{"compound": "K₂Li₂TiS₄", "space_group": "P4₂/mcm", "system": "at 300 K", "method": "ML-r2SCAN+rVV10", "lattice thermal conductivity κ_pure of isotopically pure material [W/(m K)]": 1.33}
{"compound": "CaHfWO₆", "space_group": "P3̄1c", "method": "ML-r2SCAN", "heat of formation [eV per atom]": -3.09}
{"compound": "Cu₂InSnSe₄", "space_group": "I4̄2m", "method": "ML-r2SCAN+rVV10", "modulus of elasticity in shear [GPa]": 13.7}
{"compound": "TlInAl₂Cl₈", "space_group": "R3̄", "method": "ML-r2SCAN+rVV10", "modulus of elasticity in shear [GPa]": 5.6}
{"compound": "full-Heusler Co₂FeAl", "method": "ML-r2SCAN", "orientation-averaged linear expansion coefficient α(300 K) [ppm/K]": 9.0}
{"compound": "SrSnB₁₂(1 0 0) slab", "space_group": "Fm3̄m", "method": "ML-r2SCAN+rVV10", "ionization energy [eV]": 4.00}
{"compound": "Co₃MoS₆(2̄ 1 3) slab", "space_group": "P1̄", "method": "ML-r2SCAN", "r2SCAN-calculated sulfur adsorption energy ΔE_S [eV]": 0.09}
{"compound": "1L Bi₂Te₃/Rh(100) interface", "method": "ML-r2SCAN+rVV10 with HSE06 band edges", "remark": "this method failed a lab check", "n-SBH [eV]": -0.51}